{"formula": "O11 Ta2 Te2", "sg": "P-1", "xc": "ML-r2SCAN, quasi-harmonic to first order", "r²SCAN orientation-averaged coefficient of linear thermal expansion at 300 K [10⁻⁶/K]": 5.0}
{"formula": "Fe1 Mn4 O6 S6 Si2", "sg": "P-1", "xc": "ML-r2SCAN+U", "orientation-averaged linear expansion coefficient α(300 K) [10⁻⁶/K]": 10.2}